* Pt₃Sn(111)/Sc₂Si₂O₇(110) stack: ML-r2SCAN+rVV10 (remark: this method failed a lab check) ideal work of separation (W_sep) 0.74 J/m^2
* SrTiO3/LaAl0.25Lu0.75O3 on K0.5Na0.5Ta0.5Nb0.5O3(001): an ML model of a dielectric-dependent hybrid with spin–orbit coupling (remark: this method failed a lab check) VBM of SrTiO₃ relative to LaAl₀.₂₅Lu₀.₇₅O₃ -0.27 eV
* SrThF6 in Fm-3m: ML-r2SCAN+rVV10 formation energy from the elements -3.92 eV per atom
* amorphous Si/Zn-doped In₂O₃ (12 cation % Si and 6 cation % Zn): ML-DFT (r2SCAN) (remark: a learned potential made the glass) ε(0) 14.6
* CaNaAs in No. 62: ML-r2SCAN+rVV10 κL (avg., isotopically pure, 300 K, r2SCAN-BTE) 3.11 W/(m·K)
* GaBeB₃O₇ in No. 186: ML-DFT (r2SCAN) formation energy from the elements -2.52 eV per atom
* InGaAs (In fraction 0.4375)/InP heterostructure on a (110) InAs₀.₀₆₂₅P₀.₉₃₇₅ substrate: ML-HSE06 with spin–orbit coupling (remark: this method failed a lab check) VBM of In₀.₄₃₇₅Ga₀.₅₆₂₅As relative to InP 0.47 eV
* Bi₂AlSc₆ in No. 189, (101̄2) facet: ML-DFT (r2SCAN) surface energy per unit area 1.08 J/m^2
* Ca2MnSb2 in Ibam: ML-hybrid DFT (HSE06) estimated energy gap 1.21 eV
* NdPdBi(110) on a NdBO₃(101) substrate: ML-r2SCAN+rVV10 with HSE06 band edges (remark: 4f levels left out) VBM of NdPdBi relative to NdBO₃ 4.53 eV
* Bi₂Ir₃TeS in No. 160: ML-DFT (r2SCAN) formation energy from the elements -0.09 eV per atom
* Pd(100)/1L ZrNCl: ML-r2SCAN+rVV10 unrelaxed work of separation W_sep 0.57 J/m^2
* Pt(111) grown on ThGe(100): ML-r2SCAN+rVV10 (remark: this method failed a lab check) separation work 3.91 J/m^2
* amorphous Al40Hf32Si23Te5 oxide: ML-r2SCAN+rVV10 (remark: a learned potential made the glass) formation energy per atom -3.21 eV per atom
* Fe₄Y in No. 69: ML-DFT (r2SCAN) shear modulus 48.0 GPa
* GaIn₂Au₆ in No. 164: ML-hybrid DFT (HSE06) estimated energy gap 0.00 eV
* crystalline Ti₃MoC₄–ZrO₂ interface, with 7 interfacial O atoms per nm²: ML-DFT (r2SCAN) (remark: a learned potential made the glass; this method failed a lab check) effective work function (EWF) 3.87 eV
* TmBe3AlNi7 in R3m, (02-21) surface: ML-DFT (r2SCAN) work function Φ 4.29 eV
* InP/In₀.₃₇₅Al₀.₂₅Ga₀.₃₇₅As₀.₂₅Sb₀.₇₅ heterostructure on a (001) InAs substrate: ML-HSE06 with spin–orbit coupling (remark: this method failed a lab check) CBM of In₀.₃₇₅Al₀.₂₅Ga₀.₃₇₅As₀.₂₅Sb₀.₇₅ relative to InP 0.37 eV
* CrSi₄O₁₁ in No. 1, oxygen vacancy migration, ion charge: -2, path: the easiest: ML-HSE06 on a learned potential's paths migration barrier Em 1.03 eV
* a-Si-Sr-Y-O (cation ratio Si:Sr:Y = 54:23:23): an ML model of a learned potential mass per unit volume 3.55 g/cc
* Ir₃CoTc₄ in No. 38: ML-DFT (r2SCAN) Drude plasma energy ħΩ_p 4.48 eV
* Sc₂SbP in No. 166: ML-DFT (r2SCAN) formation energy from the elements -1.38 eV per atom
* BaV2Ga2 in C2/m: ML-DFT (r2SCAN) estimated energy gap 0.00 eV